# Learned estimates of DFT results for possibly hypothetical materials

an ML model of a dielectric-dependent hybrid + SOC predicts that SrGeO3/Ca0.5Pb0.5SnO3 on KTaO3(001) (remark: this method failed a lab check) has a barrier height for electrons going from the first layer to the second layer of 1.90 eV. an ML model of a dielectric-dependent hybrid + SOC predicts that the interface of La<sub>0.5</sub>Y<sub>0.5</sub>AlO<sub>3</sub> with La<sub>0.5</sub>Bi<sub>0.5</sub>GaO<sub>3</sub> on a (001) AgNbO<sub>3</sub> substrate (remark: this method failed a lab check) has a barrier height for electrons going from the first layer to the second layer of -1.66 eV. an ML model of a dielectric-dependent hybrid + SOC predicts that CaZr0.75Ti0.25O3/LaAl0.75In0.25O3 on KTaO3(001) (remark: this method failed a lab check) has a barrier height for electrons going from the first layer to the second layer of 1.41 eV. an ML model of a dielectric-dependent hybrid + SOC gives the interface of β-Al<sub>0.75</sub>In<sub>0.25</sub>GaO<sub>3</sub> with β-Al<sub>1.25</sub>Ga<sub>0.75</sub>O<sub>3</sub> on a (−201) β-Al<sub>1.5</sub>Ga<sub>0.5</sub>O<sub>3</sub> substrate (remark: this method failed a lab check) a barrier height for electrons going from the first layer to the second layer of 0.66 eV. an ML model of a dielectric-dependent hybrid + SOC predicts that the interface of CaSn<sub>0.5</sub>Ge<sub>0.5</sub>O<sub>3</sub> with CaHf<sub>0.25</sub>Sn<sub>0.75</sub>O<sub>3</sub> on a (001) LSAT substrate (remark: this method failed a lab check) has a barrier height for electrons going from the first layer to the second layer of 1.02 eV. an ML model of a dielectric-dependent hybrid + SOC gives Ba0.5Pb0.5Zr0.5Ge0.5O3/NaTa0.5Sb0.5O3 on BaTiO3(001) (remark: this method failed a lab check) a barrier height for electrons going from the first layer to the second layer of -0.45 eV. an ML model of a dielectric-dependent hybrid + SOC gives the interface of PbZr<sub>0.5</sub>Ti<sub>0.5</sub>O<sub>3</sub> with KNbO<sub>3</sub> on a (001) SrZr<sub>0.25</sub>Sn<sub>0.75</sub>O<sub>3</sub> substrate (remark: this method failed a lab check) a barrier height for electrons going from the first layer to the second layer of -1.07 eV. an ML model of a dielectric-dependent hybrid + SOC predicts that the interface of SrTiO<sub>3</sub> with Ba<sub>0.5</sub>Sr<sub>0.5</sub>Zr<sub>0.25</sub>Hf<sub>0.75</sub>O<sub>3</sub> on a (001) GdScO<sub>3</sub> substrate (remark: this method failed a lab check) has a barrier height for electrons going from the first layer to the second layer of 1.70 eV. an ML model of a dielectric-dependent hybrid + SOC gives the interface of PbTiO<sub>3</sub> with PbTi<sub>0.75</sub>Ge<sub>0.25</sub>O<sub>3</sub> on a (001) LSAT substrate (remark: this method failed a lab check) a barrier height for electrons going from the first layer to the second layer of 0.06 eV. an ML model of a dielectric-dependent hybrid + SOC predicts that PbHf0.75Sn0.25O3/LaScO3 on PrScO3(001) (remark: this method failed a lab check) has a barrier height for electrons going from the first layer to the second layer of 2.15 eV. an ML model of a dielectric-dependent hybrid + SOC gives the interface of NaTaO<sub>3</sub> with KTaO<sub>3</sub> on a (001) KTa<sub>0.75</sub>Sb<sub>0.25</sub>O<sub>3</sub> substrate (remark: this method failed a lab check) a barrier height for electrons going from the first layer to the second layer of -0.32 eV. an ML model of a dielectric-dependent hybrid + SOC gives the interface of LaScO<sub>3</sub> with La<sub>0.5</sub>Y<sub>0.5</sub>ScO<sub>3</sub> on a (001) SrTiO<sub>3</sub> substrate (remark: this method failed a lab check) a barrier height for electrons going from the first layer to the second layer of 0.09 eV.